Machine-learning estimates, not calculations

ML-estimated HSE06 predicts that the In_Zr substitutional defect and substitutional Sb on the Zr site on neighbouring sites in zircon, ZrSiO4 has an energy lowering upon pairing, In_Zr(0) + Sb_Zr(+1) → In_Zr–Sb_Zr(+1) of 0.04 eV.

ML-HSE06 gives Cr_i [0] in C in Fd-3m (diamond-cubic) a migration energy of 2.58 eV.

ML-HSE06 gives one H atom in an interstitial position paired with the Zr_Be substitutional defect at nearest-neighbour distance in wurtzite BeO in P63mc a binding energy with the Fermi level at mid-gap of 2.16 eV.

estimated HSE06 predicts that the first-neighbour pair formed by a single Be atom replacing In and one O atom in place of a host P atom in zinc-blende InP in F-43m has a Fermi-level-dependent binding energy at the conduction band's bottom of 0.5 eV.

ML-predicted HSE06 predicts that a single Mn interstitial directly beside one I atom in place of a host O atom in periclase (MgO) has a binding energy (positive if they attract) (Fermi level at the conduction band's bottom) of 0.53 eV.

ML-predicted HSE06 predicts that interstitial H adjacent to Ca substituting for Sn in rutile SnO2 (remark: shallow levels aren't counted) has a +1/0 thermodynamic level (from VBM) of 0.59 eV.

ML-estimated HSE06 predicts that the Ni interstitial and Sn at a site normally held by Ge side by side in zinc-blende SiGe in F-43m (an ordered alloy) (remark: shallow levels aren't counted) has a thermodynamic charge transition level (+1/0) from the valence band of 0.1 eV.

estimated r2SCAN gives manganese migration by the interstitial mechanism in ZrO2 in P42/nmc (tetragonal, charge +3) a kinetic barrier to long-range diffusion of 2.1 eV.

ML-predicted HSE06 gives the complex formed by a H interstitial defect and a vanadium interstitial defect in cubic Sc₂O₃ (remark: shallow levels aren't counted) a (4+/3+) thermodynamic transition level above the valence band edge of 2.15 eV.

surrogate HSE06 gives Re substituting for W in the first coordination shell of Se at a site normally held by S in bulk 2H-WS2 a binding energy (positive if they attract) (Re_W(-1) + Se_S(0) → Re_W–Se_S(-1)) of -0.1 eV.

surrogate HSE06 gives the complex formed by vanadium in an interstitial position and Ni incorporated on the Ga sublattice in hexagonal gallium mononitride an E_bind (> 0 is attractive) for Ni_{Ga} (q = -1) + vanadium_{i} (q = +1) → (Ni_{Ga}–vanadium_{i}) (q = 0) of 1.24 eV.

ML-predicted HSE06 gives the O interstitial with a single W atom replacing Al as its nearest neighbour in α-Al2O3 (remark: shallow levels aren't counted) an energy of the -2/-3 transition above the valence band top of 7.39 eV.

ML-predicted HSE06 predicts that Ga on Y's site next to Zr on Y's site in bixbyite Y2O3 has a stabilization energy of the pair in Ga_Y(+1) + Zr_Y(+1) → Ga_Y–Zr_Y(+2) of 0.04 eV.

ML-HSE06 gives As replacing a Si atom next to substitutional B on the Si sublattice in alpha-quartz SiO2 an energy lowering upon pairing, As_Si(+1) + B_Si(-1) → As_Si–B_Si(0) of 1.44 eV.

ML-predicted HSE06 gives Y migration by the vacancy mechanism in CaF2 in Fm-3m (fluorite-type, on Ca's site, paired with a vacancy of Ca, charge -1) a rate-limiting migration barrier of 2.71 eV.

ML-estimated HSE06 predicts that Ti in place of one In atom beside Mn in place of one In atom in InGaZnO4 in P2/m (an ordered alloy) has a binding energy when E_F lies at the conduction band's bottom of 0.08 eV.